formula & symmetry & theory & remark & result \\
\hline
V$_3$Al$_6$Nb$_{12}$O$_{23}$ & R$\bar{3}$m & ML-PBEsol+U & - & ε(0) 14.5 \\
TiSi(210) covered by Co(0001) & - & ML-r2SCAN+rVV10 & this method failed a lab check & work of separation 3.69 J m⁻² \\